According to ML-hybrid DFT (HSE06), the (11-26) surface of SrHgO2 (R-3m) (from the bulk band edges) has an ionization potential of 5.77 eV. According to ML-r²SCAN+rVV10 with HSE06 band edges, Rh(001) on a scheelite-type BaWO4(001) substrate has a ΦBn of 2.35 eV. At the ML-DFT (r2SCAN) level, Si18.9Y13Al4.7Ti2.8O42.5N18.2 glass (remark: a learned potential made the glass) shows a form. energy of -2.66 eV/atom. According to ML-r²SCAN+rVV10, amorphous La56Nb40Hf4 oxide (remark: a learned potential made the glass) has an energy of formation from the elements of -3.44 eV/atom. According to ML-r²SCANh, KAlGe3O8 (Cm, no. 8) has a high-frequency relative permittivity of 2.95. According to ML-DFT (r2SCAN), YbNiAl2 (Cmcm, no. 63) has a bulk modulus B0 of 81 GPa. According to ML-HSE06 with spin–orbit coupling, ZrAs2O7 (R3m, no. 160) has a hole effective mass of 4.1 m_0. At the ML-r²SCAN+rVV10 level, RhSi(100) on a ferroelectric orthorhombic ZrO2(100) substrate (remark: this method failed a lab check) shows a work of separation per unit area of 1.28 J m⁻². According to ML-r²SCAN+rVV10, amorphous Ti59Y41 oxide (remark: a learned potential made the glass) has an E of 121 GPa. At the ML-DFT (r2SCAN) level, BaMgCdO3 (P21/m, no. 11) (300 K) shows a lattice thermal conductivity κ_pure of isotopically pure material of 3.3 W m-1 K-1. According to ML-r²SCAN with HSE06's shift, amorphous Sn44Nb44Ta12 oxide (remark: a learned potential made the glass; this method failed a lab check) has an estimated Tauc band gap of 3.98 eV. According to ML-DFT (r2SCAN), TaGa2Al (I-4m2, no. 119) has a plasma energy of 1.94 eV. According to ML-DFT (r2SCAN), SrGa3In3 (Pmmn, no. 59) has a mean linear CTE at 300 K of 20.1 10⁻⁶/K. According to ML-r²SCAN+rVV10, Co2FeSi(110) on an InGaSb2(112) [zincblende (110)] substrate (remark: this method failed a lab check) has a work of separation per unit area of 1.88 J m⁻². According to ML-r²SCAN+rVV10, the Sr3AlP3(100) surface (Cmce, no. 64) (from the bulk band edges) has an ionization potential of 3.56 eV. At the ML model of a dielectric-dependent hybrid with spin–orbit coupling level, NaTaO3/Ba0.5Sr0.5ZrO3 on SrZr0.5Hf0.5O3(001) (remark: this method failed a lab check) shows a conduction band offset Ec(Ba0.5Sr0.5ZrO3) − Ec(NaTaO3) of 1.28 eV. According to ML-DFT (r2SCAN), KUO2(NO3)3 (C2/c, no. 15) has an electron effective mass m* of 40 m_0. At the ML-HSE06 with spin–orbit coupling level, the In0.75Al0.125Ga0.125P/GaAs1−xSbx (x = 0.4375) heterojunction, strained to In0.9375Ga0.0625P (110) (remark: this method failed a lab check) shows a valence band offset Ev(In0.75Al0.125Ga0.125P) − Ev(GaAs0.5625Sb0.4375) of -0.83 eV. According to ML-DFT (r2SCAN), the TmZnSn2(001) surface (P4/nmm, no. 129) has an E_vac − EF of 4.38 eV. At the ML model of a dielectric-dependent hybrid with spin–orbit coupling level, LaScO3/BiLuO3 on NdScO3(001) (remark: this method failed a lab check) shows a valence band offset Ev(LaScO3) − Ev(BiLuO3) of -1.11 eV. At the ML-DFT (r2SCAN) level, the SCaPd3(110) surface (Cmce, no. 64) shows an E_vac − EF of 3.90 eV. According to ML-DFT (PBEsol), the O2TiAl(110) surface (Fm-3m, no. 225) has an E_vac − EF of 3.22 eV. At the ML-hybrid DFT (HSE06) level, O_N in Ga2AlN3 (Imm2, no. 44) (remark: further charges may be stable) shows a (+/0) CTL above the VBM of 3.73 eV. At the ML-r²SCAN+rVV10 level, the AgGaTi2O6(210) surface (Pmc21, no. 26) shows an ionization potential of 6.59 eV.